Estimates for ideal, clean interfaces

surrogate r2SCAN+rVV10 predicts that Ta4N5(100)/LaS(100) has a work of interfacial separation of 1.8 J m-2.
surrogate r2SCAN+rVV10 gives BeO(10-10)/BeAl2O4(100) a work of interfacial separation of 2.8 J m-2.
surrogate r2SCAN+rVV10 predicts that RuAl(110) on MgF2(110) (rutile structure) (remark: this method failed a lab check: a work of adhesion's change between two substrates) has a work of separation (WoS) of 0.6 J m-2.
surrogate r2SCAN+rVV10 gives Co2Si(101)/YSF(0001) (remark: this method failed a lab check: work of separation) a work of interfacial separation of 0.9 J m-2.
surrogate r2SCAN+rVV10 predicts that Be(10-11)/MgSiAs2(001) (remark: this method failed a lab check: work of separation) has a work of interfacial separation of 1.7 J m-2.
surrogate r2SCAN+rVV10 predicts that TaN(10-10) (P-62m)/NaMgF3(001) (remark: this method failed a lab check: work of separation) has a work of interfacial separation of 1.5 J m-2.
surrogate r2SCAN+rVV10 gives Pm-3m TaIr3(100) on P6/mmm SrPd5(10-10) a work of interfacial separation of 4.6 J m-2.
surrogate r2SCAN+rVV10 predicts that LaCd(110)/Hf5Te4(100) has a work of interfacial separation of 1.2 J m-2.
surrogate r2SCAN+rVV10 gives Y2C3(110)/RbTmS2(10-14) (remark: this method failed a lab check: work of separation) a work of interfacial separation of 1.4 J m-2.
surrogate r2SCAN+rVV10 gives Ir3Si4(100)/Zr3GeO8(101) (remark: this method failed a lab check: work of separation) a work of interfacial separation of 2.3 J m-2.
surrogate r2SCAN+rVV10 predicts that Mo3Si(110)/ScAl3(110) has a work of interfacial separation of 4.5 J m-2.
surrogate r2SCAN+rVV10 predicts that YMg(111)/Rb2O(111) (remark: this method failed a lab check: work of separation) has a work of interfacial separation of 1.7 J m-2.
surrogate r2SCAN+rVV10 predicts that V3Sb(111)/Zr3Al3C5(0001) has a work of interfacial separation of 3.4 J m-2.
surrogate r2SCAN+rVV10 gives LiB3O5(100)/K2PtCl4(201) a work of interfacial separation of 0.4 J m-2.
surrogate r2SCAN+rVV10 predicts that Mg(0001) on B-ended TaB2(0001) (aluminium diboride structure) (remark: this method has passed no lab check, and failed one on pairs that react) has a work of separation (WoS) of 2.7 J m-2.
surrogate r2SCAN+rVV10 gives BaS(100)/La2O2Se(01-11) a work of interfacial separation of 0.5 J m-2.